# Neural-network predictions for known or invented materials (not calculations)

When SrHfO3/AgTaO3 on KTaO3(001) is calculated with an ML model of a dielectric-dependent hybrid with spin–orbit coupling (remark: this method failed a lab check), the valence-band offset (SrHfO3 minus AgTaO3) is -0.98 eV. We ran an ML model of a dielectric-dependent hybrid with spin–orbit coupling on the interface of β-Al0.5In0.25Ga1.25O3 with β-(Al0.75Ga0.25)2O3, pseudomorphic on β-Ga2O3(010) (remark: this method failed a lab check) and found that its valence-band offset (β-Al0.5In0.25Ga1.25O3 minus β-Al1.5Ga0.5O3) is 0.23 eV. When β-Al1.5In0.25Ga0.25O3/β-Al0.75Ga1.25O3 on β-Al0.5In0.25Ga1.25O3(001) is calculated with an ML model of a dielectric-dependent hybrid with spin–orbit coupling (remark: this method failed a lab check), the valence-band offset (β-Al1.5In0.25Ga0.25O3 minus β-Al0.75Ga1.25O3) is -0.24 eV. We ran an ML model of a dielectric-dependent hybrid with spin–orbit coupling on PbZr0.5Ti0.5O3/BiInO3 on LaScO3(001) (remark: this method failed a lab check) and found that its valence-band offset (PbZr0.5Ti0.5O3 minus BiInO3) is 0.11 eV. We ran an ML model of a dielectric-dependent hybrid with spin–orbit coupling on the interface of K0.5Ag0.5NbO3 with CaSnO3, pseudomorphic on SrTiO3(001) (remark: this method failed a lab check) and found that its valence-band offset (K0.5Ag0.5NbO3 minus CaSnO3) is 1.27 eV. We ran an ML model of a dielectric-dependent hybrid with spin–orbit coupling on the interface of PbHfO3 with Sr0.5Ca0.5TiO3, pseudomorphic on SrSn0.5Ti0.5O3(001) (remark: this method failed a lab check) and found that its valence-band offset (PbHfO3 minus Sr0.5Ca0.5TiO3) is 0.67 eV. When the interface of PbHfO3 with KNbO3, pseudomorphic on Ba0.5Pb0.5HfO3(001) is calculated with an ML model of a dielectric-dependent hybrid with spin–orbit coupling (remark: this method failed a lab check), the valence-band offset (PbHfO3 minus KNbO3) is 0.40 eV. We ran an ML model of a dielectric-dependent hybrid with spin–orbit coupling on the interface of BaZrO3 with La0.5Bi0.5YO3, pseudomorphic on BaHf0.25Sn0.75O3(001) (remark: this method failed a lab check) and found that its valence-band offset (BaZrO3 minus La0.5Bi0.5YO3) is -1.32 eV. We ran an ML model of a dielectric-dependent hybrid with spin–orbit coupling on the interface of β-Al0.25In0.25Ga1.5O3 with β-Al0.5In0.5GaO3, pseudomorphic on β-Al0.75In0.5Ga0.75O3(−201) (remark: this method failed a lab check) and found that its valence-band offset (β-Al0.25In0.25Ga1.5O3 minus β-Al0.5In0.5GaO3) is -0.23 eV. When the interface of LaGaO3 with K0.5Ag0.5Ta0.75Nb0.25O3, pseudomorphic on KTaO3(001) is calculated with an ML model of a dielectric-dependent hybrid with spin–orbit coupling (remark: this method failed a lab check), the valence-band offset (LaGaO3 minus K0.5Ag0.5Ta0.75Nb0.25O3) is -0.26 eV. We ran an ML model of a dielectric-dependent hybrid with spin–orbit coupling on the interface of PbZr0.25Ti0.75O3 with KNbO3, pseudomorphic on NdScO3(001) (remark: this method failed a lab check) and found that its valence-band offset (PbZr0.25Ti0.75O3 minus KNbO3) is 0.77 eV. We ran an ML model of a dielectric-dependent hybrid with spin–orbit coupling on the interface of PbHfO3 with Ba0.5Pb0.5Sn0.5Ti0.5O3, pseudomorphic on CaTiO3(001) (remark: this method failed a lab check) and found that its valence-band offset (PbHfO3 minus Ba0.5Pb0.5Sn0.5Ti0.5O3) is 0.47 eV. When PbSnO3/Ba0.5Pb0.5Hf0.25Ti0.75O3 on SrSn0.5Ti0.5O3(001) is calculated with an ML model of a dielectric-dependent hybrid with spin–orbit coupling (remark: this method failed a lab check), the valence-band offset (PbSnO3 minus Ba0.5Pb0.5Hf0.25Ti0.75O3) is -0.13 eV. When the interface of KTa0.5Nb0.5O3 with BaZrO3, pseudomorphic on PbZr0.75Ti0.25O3(001) is calculated with an ML model of a dielectric-dependent hybrid with spin–orbit coupling (remark: this method failed a lab check), the valence-band offset (KTa0.5Nb0.5O3 minus BaZrO3) is 0.43 eV. We ran an ML model of a dielectric-dependent hybrid with spin–orbit coupling on the interface of BaGeO3 with KNbO3, pseudomorphic on BaSn0.5Ge0.5O3(001) (remark: this method failed a lab check) and found that its valence-band offset (BaGeO3 minus KNbO3) is 0.13 eV. When the interface of SrTiO3 with NaNbO3, pseudomorphic on SrTiO3(001) is calculated with an ML model of a dielectric-dependent hybrid with spin–orbit coupling (remark: this method failed a lab check), the valence-band offset (SrTiO3 minus NaNbO3) is 0.37 eV. When the interface of β-InGaO3 with β-Al1.5In0.25Ga0.25O3, pseudomorphic on β-In0.25Ga1.75O3(−201) is calculated with an ML model of a dielectric-dependent hybrid with spin–orbit coupling (remark: this method failed a lab check), the valence-band offset (β-InGaO3 minus β-Al1.5In0.25Ga0.25O3) is 0.67 eV. When the interface of β-Al0.25In0.5Ga1.25O3 with β-Al0.75In0.25GaO3, pseudomorphic on β-Al0.25In0.25Ga1.5O3(010) is calculated with an ML model of a dielectric-dependent hybrid with spin–orbit coupling (remark: this method failed a lab check), the valence-band offset (β-Al0.25In0.5Ga1.25O3 minus β-Al0.75In0.25GaO3) is 0.11 eV. When the interface of NaTaO3 with NaSbO3, pseudomorphic on AgNbO3(001) is calculated with an ML model of a dielectric-dependent hybrid with spin–orbit coupling (remark: this method failed a lab check), the valence-band offset (NaTaO3 minus NaSbO3) is 0.40 eV. We ran an ML model of a dielectric-dependent hybrid with spin–orbit coupling on the interface of PbZr0.25Ge0.75O3 with CaSnO3, pseudomorphic on BaSnO3(001) (remark: this method failed a lab check) and found that its valence-band offset (PbZr0.25Ge0.75O3 minus CaSnO3) is 1.32 eV. We ran an ML model of a dielectric-dependent hybrid with spin–orbit coupling on the interface of Sr0.5Pb0.5TiO3 with LaScO3, pseudomorphic on BaSnO3(001) (remark: this method failed a lab check) and found that its valence-band offset (Sr0.5Pb0.5TiO3 minus LaScO3) is 0.88 eV. We ran an ML model of a dielectric-dependent hybrid with spin–orbit coupling on the interface of NaTaO3 with SrZrO3, pseudomorphic on SrZr0.25Ti0.75O3(001) (remark: this method failed a lab check) and found that its valence-band offset (NaTaO3 minus SrZrO3) is 0.27 eV. When the interface of SrHfO3 with CaHfO3, pseudomorphic on LaGaO3(001) is calculated with an ML model of a dielectric-dependent hybrid with spin–orbit coupling (remark: this method failed a lab check), the valence-band offset (SrHfO3 minus CaHfO3) is -0.07 eV. When the interface of β-Ga2O3 with β-(Al0.75Ga0.25)2O3, pseudomorphic on β-In0.25Ga1.75O3(001) is calculated with an ML model of a dielectric-dependent hybrid with spin–orbit coupling (remark: this method failed a lab check), the valence-band offset (β-Ga2O3 minus β-Al1.5Ga0.5O3) is 0.28 eV. When the interface of CaZr0.25Hf0.75O3 with YScO3, pseudomorphic on Ba0.5Pb0.5TiO3(001) is calculated with an ML model of a dielectric-dependent hybrid with spin–orbit coupling (remark: this method failed a lab check), the valence-band offset (CaZr0.25Hf0.75O3 minus YScO3) is -0.56 eV. When the interface of β-Al1.25In0.25Ga0.5O3 with β-AlIn0.25Ga0.75O3, pseudomorphic on β-Al1.25Ga0.75O3(001) is calculated with an ML model of a dielectric-dependent hybrid with spin–orbit coupling (remark: this method failed a lab check), the valence-band offset (β-Al1.25In0.25Ga0.5O3 minus β-AlIn0.25Ga0.75O3) is -0.08 eV. When the interface of β-(Al0.375Ga0.625)2O3 with β-Al0.5In0.25Ga1.25O3, pseudomorphic on β-AlGaO3(−201) is calculated with an ML model of a dielectric-dependent hybrid with spin–orbit coupling (remark: this method failed a lab check), the valence-band offset (β-Al0.75Ga1.25O3 minus β-Al0.5In0.25Ga1.25O3) is -0.34 eV. We ran an ML model of a dielectric-dependent hybrid with spin–orbit coupling on the interface of β-AlGaO3 with β-(Al0.375Ga0.625)2O3, pseudomorphic on β-Al0.75In0.5Ga0.75O3(010) (remark: this method failed a lab check) and found that its valence-band offset (β-AlGaO3 minus β-Al0.75Ga1.25O3) is -0.03 eV. We ran an ML model of a dielectric-dependent hybrid with spin–orbit coupling on the interface of SrZr0.5Sn0.5O3 with PbZr0.5Hf0.5O3, pseudomorphic on KNbO3(001) (remark: this method failed a lab check) and found that its valence-band offset (SrZr0.5Sn0.5O3 minus PbZr0.5Hf0.5O3) is -1.39 eV. We ran an ML model of a dielectric-dependent hybrid with spin–orbit coupling on the interface of β-Al1.25In0.25Ga0.5O3 with β-Al0.75In0.25GaO3, pseudomorphic on β-Ga2O3(−201) (remark: this method failed a lab check) and found that its valence-band offset (β-Al1.25In0.25Ga0.5O3 minus β-Al0.75In0.25GaO3) is -0.18 eV. We ran an ML model of a dielectric-dependent hybrid with spin–orbit coupling on the interface of LaScO3 with NaNbO3, pseudomorphic on AgTa0.25Nb0.75O3(001) (remark: this method failed a lab check) and found that its valence-band offset (LaScO3 minus NaNbO3) is 0.06 eV. When BaTiO3/SrHf0.75Sn0.25O3 on AgSbO3(001) is calculated with an ML model of a dielectric-dependent hybrid with spin–orbit coupling (remark: this method failed a lab check), the valence-band offset (BaTiO3 minus SrHf0.75Sn0.25O3) is 0.91 eV.